Machine-learning estimates, not calculations

| compound | space group | system | theory | remark | result |
|---|---|---|---|---|---|
| sinoite (Si₂N₂O) | - | Sc–Sn complex (Sc_Si–Sn_Si) | ML-estimated HSE06 | - | E_b (> 0 is attractive) for neutral defects 0.22 eV |
| CuAu-I ordered InGaAs₂ | P4̄m2 | Sr–In complex (Sr_Ga–Inᵢ), alloy with ordered site occupancy | ML-predicted HSE06 | shallow levels aren't counted | charge-state transition level (2+/0) referenced to the VBM 0.57 eV |
| CdTe | - | Hf–Sn complex (Hf_Cd–Sn_Cd) | ML-estimated HSE06 | - | E_b (> 0 is attractive) for neutral defects 0.31 eV |
| 3C-SiC | F-43m | B on C's site next to Mo on C's site | surrogate HSE06 | - | E_b (> 0 is attractive) for neutral defects 2.06 eV |